ML estimates for known or invented materials (not simulated directly).

ML-r2SCAN+U run on Ni2P2O7 (-111) in P-1, from the bulk band edges finished: ionization potential = 8.10 eV
ML-DFT-HSE06 run on AgOCCl in P21/m, (10-1) surface, from the bulk band edges finished: ionization potential = 6.97 eV
ML-r2SCAN+rVV10 run on WTiFeO6 (110) in P42nm, from the bulk band edges finished: ionization potential = 5.75 eV
ML-r2SCAN+rVV10 run on PuRbSe4 (100) in P4/nbm, from the bulk band edges finished: ionization potential = 4.47 eV
ML-DFT-HSE06 run on NbVO4F2 in P3221, (0001) surface, from the bulk band edges finished: ionization potential = 10.35 eV
ML-r2SCAN+rVV10 run on Sb2Te2S (0001) in R-3m, from the bulk band edges finished: ionization potential = 4.63 eV
ML-DFT-r2SCAN run on Sc2Mg2O5 (11-20) in R3m, from the bulk band edges finished: ionization potential = 5.40 eV
ML-r2SCAN+U run on CrZnTlF6 (10-11) in P312, from the bulk band edges finished: ionization potential = 6.95 eV